Machine-learning estimates, not calculations

crystal  functional  remark  result
Be(0001) on Ni$_2$Si(100)  ML-estimated r²SCAN+rVV10  this method has passed no lab check, and failed one on pairs that react  work of separation (WoS) 3.19 J/m²
CuS$_2$(110) grown on Co$_2$B(101)  ML-estimated r²SCAN+rVV10  -  work of interfacial separation 2.53 J/m²
PtSi(011) grown on Zr$_3$O(10$\bar{1}$1)  ML-estimated r²SCAN+rVV10  -  work of interfacial separation 3.53 J/m²
hexagonal NbN(10$\bar{1}$0) grown on HgCdO$_2$(11$\bar{1}$)  ML-estimated r²SCAN+rVV10  this method failed a lab check: work of separation  work of interfacial separation 1.03 J/m²
I4/mmm In(101) on P63/mmc PtSn(10-10)  ML-estimated r²SCAN+rVV10  -  work of interfacial separation 1.54 J/m²
LaPd$_3$(100) grown on NbRuSb(110)  ML-estimated r²SCAN+rVV10  this method failed a lab check: work of separation  work of interfacial separation 3.05 J/m²
I41md NbAs(101) on Cmcm VB(111)  ML-estimated r²SCAN+rVV10  -  work of interfacial separation 3.49 J/m²
NbC(100) grown on Co$_2$FeAl(100)  ML-estimated r²SCAN+rVV10  -  work of interfacial separation 3.22 J/m²
Ni(111) grown on RbBr(110)  ML-estimated r²SCAN+rVV10  this method failed a lab check: work of separation  work of interfacial separation 0.41 J/m²
Fd-3m HfW2(110) on C2/m CuAl(10-1)  ML-estimated r²SCAN+rVV10  -  work of interfacial separation 4.2 J/m²
Cu$_3$Ge(001) grown on Ru(10$\bar{1}$1)  ML-estimated r²SCAN+rVV10  -  work of interfacial separation 3.68 J/m²
Pt(111) on ScPO$_4$(100)  ML-estimated r²SCAN+rVV10  this method failed a lab check: a work of adhesion's change between two substrates  work of separation (WoS) 0.71 J/m²